Machine-learning estimates, not calculations

Al-terminated LiAlO<sub>2</sub> (101) (γ-LiAlO2 structure) with a TiN (001) overlayer was studied in surrogate r2SCAN+rVV10 (remark: this method failed a lab check: a work of adhesion's change between two substrates), where its work of separation equals 1.24 J/m².

monoclinic Ba<sub>2</sub>Bi<sub>2</sub>O<sub>5</sub> (100) covered by cubic Mg<sub>2</sub>Ge (111) was studied in surrogate r2SCAN+rVV10, where its work of separation equals 0.79 J/m².

tetragonal SnO<sub>2</sub> (110) covered by cubic CdTe (110) was studied in surrogate r2SCAN+rVV10, where its work of separation equals 0.93 J/m².

C2/m Sr2Ru3O10(10-1) on R-3c LaCuO3(01-12) was studied in surrogate r2SCAN+rVV10, where its work of separation equals 1.58 J/m².

P42/mnm IrO2(100) on Pbca HfO2(010) was studied in surrogate r2SCAN+rVV10 (remark: this method failed a lab check: work of separation), where its work of separation equals 2.62 J/m².

Within surrogate r2SCAN+rVV10, layered antiperovskite Na<sub>4</sub>OI<sub>2</sub> (001) covered by trigonal Rb<sub>2</sub>PtC<sub>2</sub> (10-10) is found to have a work of separation of 0.13 J/m².

trigonal La<sub>2</sub>O<sub>3</sub> (0001) covered by cubic ScF<sub>3</sub> (110) was studied in surrogate r2SCAN+rVV10, where its work of separation equals 1.19 J/m².

α-Pt<sub>2</sub>Si (112) covered by L10 MnPt (110) was studied in surrogate r2SCAN+rVV10, where its work of separation equals 3.48 J/m².

Within surrogate r2SCAN+rVV10, Bi(0001) on VN(110) (rock salt structure) (remark: this method has passed no lab check, and failed one on pairs that react) is found to have a work of separation of 1.27 J/m².

α-Ti<sub>3</sub>SiC<sub>2</sub> (0001) covered by cubic CoAl (110) was studied in surrogate r2SCAN+rVV10, where its work of separation equals 4.67 J/m².

Within surrogate r2SCAN+rVV10, cubic LuPd (110) covered by cubic MgPd (100) is found to have a work of separation of 3.21 J/m².

cubic Rb<sub>3</sub>AuO (100) covered by tetragonal ZrSiSe (001) was studied in surrogate r2SCAN+rVV10 (remark: this method failed a lab check: work of separation), where its work of separation equals 0.46 J/m².

Within surrogate r2SCAN+rVV10, Mo-terminated Mo<sub>3</sub>Si (110) (A15 structure) with an Al<sub>3</sub>Sc (111) overlayer (remark: this method has passed no lab check, and failed one on pairs that react) is found to have a work of separation of 3.84 J/m².

P63/mmc Cd(0001) on I4/mmm Sr4P2O(001) was studied in surrogate r2SCAN+rVV10 (remark: this method failed a lab check: work of separation), where its work of separation equals 0.94 J/m².

Within surrogate r2SCAN+rVV10, body-centered tetragonal In (110) covered by hexagonal WC (10-11) is found to have a work of separation of 2.46 J/m².

Fm-3m ThSe(100) on I4/mmm Na4OI2(001) was studied in surrogate r2SCAN+rVV10 (remark: this method failed a lab check: work of separation), where its work of separation equals 0.2 J/m².

orthorhombic NbB (111) covered by B2 TbMg (110) was studied in surrogate r2SCAN+rVV10, where its work of separation equals 3.01 J/m².

orthorhombic YGe (001) covered by cementite-type Cr<sub>3</sub>C (010) was studied in surrogate r2SCAN+rVV10, where its work of separation equals 3.45 J/m².

cubic Ar (111) covered by rhombohedral In<sub>6</sub>WO<sub>12</sub> (12-3-1) was studied in surrogate r2SCAN+rVV10, where its work of separation equals 0.18 J/m².

LaB<sub>6</sub> (111) (calcium hexaboride structure) with a Li (110) overlayer was studied in surrogate r2SCAN+rVV10 (remark: this method has passed no lab check, and failed one on pairs that react), where its work of separation equals 1.43 J/m².

hexagonal YB<sub>2</sub> (11-20) covered by tetragonal MoSi<sub>2</sub> (001) was studied in surrogate r2SCAN+rVV10, where its work of separation equals 2.92 J/m².

cubic Rb<sub>2</sub>O (111) covered by tetragonal NbAs (001) was studied in surrogate r2SCAN+rVV10 (remark: this method failed a lab check: work of separation), where its work of separation equals 0.45 J/m².

Within surrogate r2SCAN+rVV10, hexagonal VB<sub>2</sub> (10-11) covered by fcc Pb (111) is found to have a work of separation of 1.49 J/m².

Within surrogate r2SCAN+rVV10, fcc Pt (110) covered by hexagonal AlB<sub>2</sub> (10-11) is found to have a work of separation of 4.56 J/m².

Within surrogate r2SCAN+rVV10, tetragonal HfO<sub>2</sub> (001) covered by cubic Sc<sub>4</sub>C<sub>3</sub> (100) is found to have a work of separation of 1.99 J/m².

Within surrogate r2SCAN+rVV10, cubic Ni<sub>3</sub>Ge (111) covered by hexagonal Hf (10-11) is found to have a work of separation of 4.32 J/m².

P213 PtAl(111) on Fm-3m Th(100) was studied in surrogate r2SCAN+rVV10, where its work of separation equals 3.96 J/m².

Within surrogate r2SCAN+rVV10, hexagonal Ru (0001) covered by hexagonal Ti (10-11) is found to have a work of separation of 5.49 J/m².

Within surrogate r2SCAN+rVV10, fcc Pt (111) covered by fcc Pd (100) is found to have a work of separation of 3.7 J/m².

Imm2 Cu2SnTe3(121) on I4/mcm Pt3Ge(101) was studied in surrogate r2SCAN+rVV10, where its work of separation equals 1.74 J/m².

Pm-3m YbIn(111) on I4/mmm Li2CN2(101) was studied in surrogate r2SCAN+rVV10 (remark: this method failed a lab check: work of separation), where its work of separation equals 0.68 J/m².

Within surrogate r2SCAN+rVV10, tetragonal ZrS (001) covered by hexagonal NiSb (10-10) is found to have a work of separation of 0.59 J/m².